Calculated results with some random noise added

A complex of a B atom occupying a Ga lattice site and a Ga monovacancy in hexagonal GaN was studied in approximate HSE06 (remark: B_Ga–v_Ga can rearrange into a lower defect), where its association energy (isolated defects minus complex) for n-type limit, E_F = E_c equals 0.14 eV.